Predictions of a model fitted to DFT for known or invented materials (not first-principles results)

* Ca2Cr2Mo8AsRh3 [C2/m]: ML-r2SCAN meta-GGA Debye temperature (ΘD) 349 K